Surrogate-model predictions

estimated r2SCAN+rVV10 gives Fm-3m YSe(100) on Pnma ZrPtGe(001) a work of separation (WoS) of 2.12 J m-2.